LiBiTe₂ (space group R3̄m) by ML-r2SCAN+rVV10 → ΔEf -0.6 eV/atom